# Predictions of a model fitted to DFT (not first-principles results)

Ba$_{8}$Ca$_{3}$SnPd$_{3}$Rh (P2$_{1}$/m) was studied in ML-DFT (r2SCAN), where its enthalpy of formation equals -0.43 eV atom⁻¹.
Within ML-r²SCAN+rVV10, Ca$_{3}$SiO (110) [Pnma] with a CuScO$_{2}$ (10-10) [P6$_{3}$/mmc] overlayer, lattice match 2 (remark: this method failed a lab check) is found to have a work of interfacial separation of 1.13 J/m².
HfSi2 on InGaAs2(110) was studied in ML-DFT (r2SCAN), where its energy per unit interface area equals 0.55 J/m².
non-crystalline Al$_{0.66}$Zr$_{0.27}$Si$_{0.07}$O$_{x}$N$_{y}$ (N/(N+O) = 0.5) was studied in ML-r²SCAN with HSE06's shift (remark: a learned potential made the glass; this method failed a lab check), where its estimated band gap energy by the Tauc method equals 3.75 eV.
Sr$_{8}$CrSn$_{7}$O$_{24}$ (P-1) was studied in ML-DFT (r2SCAN), where its optical permittivity ε$_{opt}$ equals 4.45.
Within ML-DFT (r2SCAN), YNi on AlAs(110) is found to have an energy per unit interface area of -0.79 J/m².
Within ML-DFT (r2SCAN), MgBe$_{7}$O$_{8}$ (P3m1) is found to have a total (electronic + ionic) dielectric constant of 7.1.
Br on Se's site in Sc2TeSe2 (Immm) was studied in ML-r²SCAN+rVV10 with HSE06 band edges (remark: further charges may be stable), where its transition level ε(+/0) measured from the VBM equals 1.33 eV.